ML-r²SCAN predicts that TlLaCuO4 (Pnma) (remark: without LO-TO splitting) has a highest zone-center phonon frequency of 593 cm⁻¹. ML-r²SCAN predicts that a (2 1 0)-oriented surface of Ca5Si4 (P4_12_12) has a work function of 2.95 eV. ML-r2SCAN+D3 gives amorphous As14Ga7Te38Se41 (remark: a learned potential made the glass) a formation energy of -0.05 eV/atom. ML-r2SCAN+rVV10 with HSE06 band edges predicts that monolayer GeS on ZrTe2 (remark: this method failed a lab check) has an electron barrier of 1.81 eV.